ML-HSE06+SOC gives the Ga0.5Al0.5P–Al0.125In0.875As heterointerface (substrate: GaAs(001)) (remark: this method failed a lab check) a valence band offset (Al0.5Ga0.5P relative to In0.875Al0.125As) of -0.80 eV.
ML-HSE06+SOC gives Hg0.5625Mg0.4375Se0.1875Te0.8125/Hg0.5Zn0.0625Cd0.4375Te on CdTe(001) (remark: this method failed a lab check) a valence band offset (Hg0.5625Mg0.4375Se0.1875Te0.8125 relative to Hg0.5Zn0.0625Cd0.4375Te) of -0.26 eV.